Estimated by a model fitted to DFT

[ML-estimated r2SCAN+rVV10] TiRu(111)/BiF3(100) stack (remark: this method failed a lab check: work of separation): work of separation = 2.29 J/m²
[ML-estimated r2SCAN+rVV10] W(110) on Ti-ended Ti2AlN(0001) (211 MAX structure) (remark: this method has passed no lab check, and failed one on pairs that react): work of separation = 6.2 J/m²
[ML-estimated r2SCAN+rVV10] FePt(001)/YB2(10-11) stack: work of separation = 3.39 J/m²
[ML-estimated r2SCAN+rVV10] tetragonal YSi2(103)/Cu3AsS4(110) stack (remark: this method failed a lab check: work of separation): work of separation = 1.31 J/m²
[ML-estimated r2SCAN+rVV10] Pt(110)/Sm2O2S(01-11) stack (remark: this method failed a lab check: work of separation): work of separation = 1.86 J/m²
[ML-estimated r2SCAN+rVV10] Fm-3m SrO(100) on Fd-3m MgSc2S4(110): work of separation = 0.82 J/m²
[ML-estimated r2SCAN+rVV10] Ti9Se2(010)/Os(0001) stack: work of separation = 3.58 J/m²
[ML-estimated r2SCAN+rVV10] P63/mmc Os(0001) on C2/c SrSiO3(10-1) (remark: this method failed a lab check: work of separation): work of separation = 0.93 J/m²
[ML-estimated r2SCAN+rVV10] cubic C(111)/HgCdTe2(100) [zincblende (110)] stack: work of separation = 1.39 J/m²
[ML-estimated r2SCAN+rVV10] I4/mmm In(101) on Fm-3m Ca(110): work of separation = 1.77 J/m²
[ML-estimated r2SCAN+rVV10] R-3c GaF3(11-20) on I-42d ZnSnAs2(110): work of separation = 0.55 J/m²
[ML-estimated r2SCAN+rVV10] Fm-3m Al(111) on Pnma GeS(100) (remark: this method failed a lab check: work of separation): work of separation = 0.56 J/m²